Machine-learning estimates, not calculations

crystal & theory & work of separation [J/m²] \\
\hline
D022 NbGa₃(101) on hexagonal Cr₂AlC(0001) & ML-r2SCAN+rVV10 & 4.31 \\
CsCl-type LiTl(111) on hexagonal Hf(0001) & ML-r2SCAN+rVV10 & 2.22 \\
orthorhombic CoB(210) on tetragonal HfSiS(001) & ML-r2SCAN+rVV10 & 0.99 \\
Fm-3m TaC(100) on Pm-3n V3Sb(110) & ML-r2SCAN+rVV10 & 4.1 \\